Machine-learning estimates, not calculations

[estimated hybrid DFT (HSE06)] diamond cubic silicon in Fd-3m, #227, Ag_{Si}-As_{Si} associate: binding energy (positive if they attract) (Ag_Si(-1) + As_Si(+1) → Ag_Si–As_Si(0)) = 1.06 eV